Calculated results with some random noise added

Crystal	Symmetry	Case	Method	Result
4H-SiC	P63mc	nearest-neighbour pair of the P_C substitutional defect and H at an interstitial site	approximate HSE06	+2/0 level, VBM-referenced 1.06 eV
wurtzite GaN	-	Ca on Ga's site next to interstitial H	approximate HSE06	binding energy in the neutral charge state 4.09 eV
wurtzite AlN	-	H atom at an interstitial site beside Ca replacing an Al atom	approximate HSE06	binding energy for Ca_Al(-1) + H_i(+1) → Ca_Al–H_i(0) 2.02 eV
monoclinic HfO2	-	La in place of one Hf atom paired with Y substituting for Hf	approximate HSE06	binding energy (positive if they attract) (Fermi level at the conduction band's bottom) -0.05 eV
monoclinic ZrO2	-	Hf_Zr substitution paired with Mg in place of one Zr atom	approximate HSE06	0/-2 thermodynamic level (from VBM) 0.96 eV
alpha-Al2O3	R-3c	Mg on Al's site next to N on O's site	approximate HSE06	E_C − ε(+1/0) 6.75 eV